Estimates, from a fitted model

ML-estimated ε_0
PbTi0.44Hf0.56O3 is 327
PrCdFe3O7 is 20.7
SrNb5Sb3O18 is 75
YbAs3O9 (R-3) is 8.4
Er3B15Sb2O30 is 8.4
MnCoP2S7 is 9.2
Si(SO4)2 is 5.5
Er9ZrCl3O14 is 14.0